Q: What does ML-r2SCAN+rVV10 give for a-Si-Ca-O-N (cation ratio Si:Ca = 67:33, N/(N+O) = 0.26) (remark: a learned potential made the glass)?
A: The density is 2.78 g/cm³.

Q: What does ML-r2SCAN+rVV10 give for amorphous hafnium magnesium lanthanum oxide (Mg/(Hf+Mg+La) = 0.12, La/(Hf+Mg+La) = 0.07) (remark: a learned potential made the glass)?
A: The density is 8.76 g/cm³.

Task: estimate the ML-r2SCAN+rVV10 result for a-Ge–Te–Se (18 at.% Ge, 11 at.% Te and 71 at.% Se) (remark: a learned potential made the glass).
Answer: density 4.38 g/cm³

Task: estimate the ML-r2SCAN+rVV10 result for a-Ge–As–Te–Se (55 at.% Ge, 7 at.% As, 15 at.% Te and 23 at.% Se) (remark: a learned potential made the glass).
Answer: density 5.10 g/cm³